Ce1 Na1 O12 P4 in P2₁/c
functional: ML-r2SCAN+U and HSE06
electronic contribution to the dielectric constant: 2.50